Formula & Space group & Functional & Enthalpy of formation [eV/atom] \\
\hline
CdNi9Sb2 & P2 & ML-r²SCAN & 0.0 \\